Machine-learning estimates, not calculations

{"formula": "ferroelectric orthorhombic HfO2", "case": "W-on-Hf substitution next to La substituting for Hf", "xc": "ML-estimated HSE06", "energy lowering upon pairing, La_Hf(-1) + W_Hf(-3) → La_Hf–W_Hf(-4) [eV]": -0.02}